AgLaSrTeSe2 [No. 63], La/Sr site exchange, charge: 0 by ML-r2SCAN+rVV10 -> E_f (close antisite pair) 0.4 eV
AlRhZrMg [No. 216], Al/Rh site exchange, charge: 0 by ML-r²SCAN -> E_f (close antisite pair) 1.3 eV
TaScFeO5 [No. 2], Ta/Fe site exchange, charge: 0 by ML-r2SCAN+U -> E_f (close antisite pair) 1.5 eV
titanium trialuminide (TiAl3) [No. 221], Al/Ti site exchange, charge: 0 by ML-r²SCAN -> E_f (close antisite pair) 1.6 eV